Machine-learning estimates, not calculations

Cu(111)/SrSnO3(001) | ML-predicted r²SCAN+rVV10 (remark: this method failed a lab check: a work of adhesion's change between two substrates) | ideal work of separation: 1.59 J/m²
film of Pa-3 PdSb2(110) on P6/mmm ScB2(10-11) | ML-predicted r²SCAN+rVV10 | ideal work of separation: 2.23 J/m²
I41/amd Sn(101) on R-3m Bi(01-12) | ML-predicted r²SCAN+rVV10 | ideal work of separation: 0.82 J/m²
film of P21/m ZrTe3(10-1) on Pm-3m TiTc(110) | ML-predicted r²SCAN+rVV10 | ideal work of separation: 2.54 J/m²
film of I4/mmm Mn3Ga(001) on Pnma Sr2Sn(001) | ML-predicted r²SCAN+rVV10 (remark: this method failed a lab check: work of separation) | ideal work of separation: 1.46 J/m²
film of I4/mcm W2B(101) on P-6m2 TaN(10-10) | ML-predicted r²SCAN+rVV10 | ideal work of separation: 3.7 J/m²
P6/mmm HfB2(10-11) on Pbcn Rh2S3(001) | ML-predicted r²SCAN+rVV10 (remark: this method failed a lab check: work of separation) | ideal work of separation: 2.66 J/m²
film of P-31m Li2ZrF6(10-10) on P2/c InNbO4(110) | ML-predicted r²SCAN+rVV10 | ideal work of separation: 0.59 J/m²
film of P6/mmm SrPd5(10-10) on I4/mcm Mo2B(001) | ML-predicted r²SCAN+rVV10 | ideal work of separation: 4.41 J/m²
film of I4/mmm In(101) on R-3m GeSb2Te4(0001) | ML-predicted r²SCAN+rVV10 (remark: this method failed a lab check: work of separation) | ideal work of separation: 0.48 J/m²
film of Pm-3m ZrIr3(110) on P4/mbm YB4(100) | ML-predicted r²SCAN+rVV10 | ideal work of separation: 4.36 J/m²
NiAl(110)/Al-ended V2AlC(0001) | ML-predicted r²SCAN+rVV10 (remark: this method has passed no lab check, and failed one on pairs that react) | ideal work of separation: 3.09 J/m²
P63/mmc BaNiO3(10-10) on Fm-3m CeO2(111) | ML-predicted r²SCAN+rVV10 | ideal work of separation: 0.48 J/m²
film of Fm-3m CsF(100) on Ia-3 AgSbF6(100) | ML-predicted r²SCAN+rVV10 | ideal work of separation: 0.65 J/m²
film of Fd-3m HfMo2(100) on P4/mmm FePt(101) | ML-predicted r²SCAN+rVV10 | ideal work of separation: 3.98 J/m²
film of Fm-3m Cu(100) on Fd-3m CoAl2O4(100) | ML-predicted r²SCAN+rVV10 (remark: this method failed a lab check: work of separation) | ideal work of separation: 1.57 J/m²